Surrogate-model predictions

Pm-3m LiTl(100) on I41/amd TiO2(112) | surrogate r2SCAN+rVV10 (remark: this method failed a lab check: work of separation) | work of separation W_sep: 1.43 J/m²
PrMg(100) (Pm3̄m) on an YB₆(110) (Pm3̄m) substrate | surrogate r2SCAN+rVV10 | work of separation W_sep: 3.29 J/m²
CoGe₂(110) (Cmce) on an Y₂C(0001) (R3̄m) substrate | surrogate r2SCAN+rVV10 | work of separation W_sep: 3.24 J/m²
Pm-3m MgAu(110) on Pnma LaAsTe(001) | surrogate r2SCAN+rVV10 (remark: this method failed a lab check: work of separation) | work of separation W_sep: 1.04 J/m²
F-43m LiZnP(110) on Fm-3m PbS(100) | surrogate r2SCAN+rVV10 | work of separation W_sep: 0.49 J/m²
Ir(001) on SnO(001) (litharge structure) | surrogate r2SCAN+rVV10 (remark: this method failed a lab check: a work of adhesion's change between two substrates) | work of separation W_sep: 2.39 J/m²
HfO₂(111) (Fm3̄m) on a GeSb₂Te₄(0001) (R3̄m) substrate | surrogate r2SCAN+rVV10 | work of separation W_sep: 0.35 J/m²
ZrN(100) (Fm3̄m) on a CdZnTe₂(100) (P4̄m2) [zincblende (110)] substrate | surrogate r2SCAN+rVV10 (remark: this method failed a lab check: work of separation) | work of separation W_sep: 0.83 J/m²